- C10H18N8O14U (P-1): ML-r²SCAN+rVV10 cell volume per atom 9.62 Å³/atom
- O4Sn2Ti (P21/c, monoclinic): ML-r²SCAN+rVV10 cell volume per atom 16.0 Å³/atom